Machine-learning estimates, not calculations

| crystal | space group | system | functional | result |
|---|---|---|---|---|
| Si | - | (Cuᵢ–As_Si) defect complex | ML-HSE | binding energy (positive if they attract) (between neutral defects) 0.43 eV |
| rutile SnO₂ | P4₂/mnm | (Se_O–Lu_Sn) defect complex | ML-predicted HSE | binding energy (positive if they attract) (Lu_Sn(-1) + Se_O(+2) → Lu_Sn–Se_O(+1)) 1.26 eV |
| rhombohedral LaAlO₃ | R3̄c | (Zr_Al–Ti_Al) defect complex | ML-predicted HSE | binding energy (positive if they attract) (Ti_Al(+1) + Zr_Al(+1) → Ti_Al–Zr_Al(+2)) -0.04 eV |
| BN | F-43m | B on N's site next to interstitial Li | surrogate HSE | binding energy (positive if they attract) (between neutral defects) 4.53 eV |
| gallium nitride GaN | - | (Liᵢ–S_N) defect complex | ML-HSE | binding energy (positive if they attract) (S_N(+1) + Li_i(+1) → S_N–Li_i(+2)) -0.42 eV |
| 2H-MoS₂ | - | (Naᵢ–P_Mo) defect complex | ML-predicted HSE | binding energy (positive if they attract) (Fermi level at the valence band's top) 0.39 eV |
| low quartz (SiO₂) | - | (Hᵢ–Ga_O) defect complex | estimated HSE | binding energy (positive if they attract) (Ga_O(0) + H_i(+1) → Ga_O–H_i(+1)) 1.49 eV |
| sapphire (Al₂O₃) | - | (Fe_Al–C_O) defect complex | ML-HSE | binding energy (positive if they attract) (C_O(+6) + Fe_Al(0) → C_O–Fe_Al(+6)) 0.63 eV |
| monoclinic Ga₂O₃ | - | (Ge_Ga–C_O) defect complex | ML-HSE | binding energy (positive if they attract) (C_O(-1) + Ge_Ga(+1) → C_O–Ge_Ga(0)) 0.9 eV |
| zinc-blende SiGe | - | (Crᵢ–B_Ge) defect complex, ordered alloy structure | ML-predicted HSE | binding energy (positive if they attract) (B_Ge(-1) + Cr_i(+1) → B_Ge–Cr_i(0)) 0.51 eV |
| α-SnO | P4/nmm | (Naᵢ–Y_Sn) defect complex | ML-predicted HSE | binding energy (positive if they attract) (between neutral defects) -0.27 eV |
| wurtzite ZnO | P63mc | Sr on Zn's site next to interstitial F | surrogate HSE | binding energy (positive if they attract) (between neutral defects) 0.6 eV |
| indium phosphide InP | - | complex of vanadium at an interstitial site and iron at an interstitial site | surrogate HSE | binding energy (positive if they attract) (Fe_i(+1) + vanadium_i(+2) → Fe_i–vanadium_i(+3)) -0.11 eV |
| polar orthorhombic HfO₂ | Pca2₁ | (Na_Hf–La_Hf) defect complex | surrogate HSE | binding energy (positive if they attract) (Fermi level at mid-gap) -0.3 eV |
| anatase TiO₂ | - | (Clᵢ–Mg_Ti) defect complex | surrogate HSE | binding energy (positive if they attract) (Mg_Ti(-2) + Cl_i(0) → Mg_Ti–Cl_i(-2)) 0.45 eV |
| hexagonal La₂O₃ | - | (Cuᵢ–Ca_La) defect complex | surrogate HSE | binding energy (positive if they attract) (Ca_La(-1) + Cu_i(-1) → Ca_La–Cu_i(-2)) 0.16 eV |
| HfZrO4 | Pc | vacancy of Hf next to a vacancy of Hf, an ordered alloy | estimated HSE | binding energy (positive if they attract) (v_Hf(-4) + v_Hf(-2) → v_Hf–v_Hf(-6)) -0.08 eV |
| bixbyite In₂O₃ | - | (Sb_In–Ge_In) defect complex | estimated HSE | binding energy (positive if they attract) (Ge_In(+1) + Sb_In(+2) → Ge_In–Sb_In(+3)) -0.58 eV |
| alpha-quartz GeO₂ | P3₁21 | (Lu_Ge–As_O) defect complex | ML-estimated HSE | binding energy (positive if they attract) (As_O(+3) + Lu_Ge(+1) → As_O–Lu_Ge(+4)) 4.28 eV |
| aluminum arsenide AlAs | - | (Nᵢ–N_As) defect complex | estimated HSE | binding energy (positive if they attract) (N_As(0) + N_i(0) → N_As–N_i(0)) 0.8 eV |
| 3C-SiC | F-43m | Be on C's site next to N on C's site | ML-estimated HSE | binding energy (positive if they attract) (Fermi level at mid-gap) 0.89 eV |
| zinc-blende CdTe | F-43m | F on Te's site next to Ta on Cd's site | ML-HSE | binding energy (positive if they attract) (between neutral defects) 0.76 eV |
| calcium fluoride CaF₂ | Fm3̄m | (Coᵢ–As_F) defect complex | estimated HSE | binding energy (positive if they attract) (between neutral defects) 3.93 eV |
| C | Fd3̄m | (Hᵢ–B_C) defect complex | estimated HSE | binding energy (positive if they attract) (B_C(-1) + H_i(0) → B_C–H_i(-1)) -0.21 eV |
| baddeleyite (ZrO₂) | - | (V_O–P_Zr) defect complex | ML-predicted HSE | binding energy (positive if they attract) (Fermi level at the host's own trapped hole's level) 0.44 eV |
| wurtzite AlN | P63mc | Cl on N's site next to Ga on Al's site | ML-estimated HSE | binding energy (positive if they attract) (Fermi level at mid-gap) 0.13 eV |
| zinc-blende GaAs | F-43m | Se on As's site next to a vacancy of As | surrogate HSE | binding energy (positive if they attract) (between neutral defects) 1.3 eV |
| diamond-cubic Ge | Fd-3m | Pd on Ge's site next to interstitial Na | ML-estimated HSE | binding energy (positive if they attract) (Pd_Ge(-2) + Na_i(+1) → Pd_Ge–Na_i(-1)) 0.7 eV |
| cubic Y₂O₃ | Ia3̄ | (Zn_Y–W_Y) defect complex | ML-predicted HSE | binding energy (positive if they attract) (between neutral defects) 4.02 eV |
| zinc-blende GaSb | F-43m | O on Sb's site next to a vacancy of Ga | ML-estimated HSE | binding energy (positive if they attract) (between neutral defects) 1.57 eV |
| gallium phosphide GaP | - | (W_Ga–Se_P) defect complex | ML-predicted HSE | binding energy (positive if they attract) (Fermi level at mid-gap) 0 eV |
| CuAu-type InGaAs₂ | - | (Naᵢ–Na_Ga) defect complex, ordered alloy structure | ML-estimated HSE | binding energy (positive if they attract) (Fermi level at the valence band's top) 0.54 eV |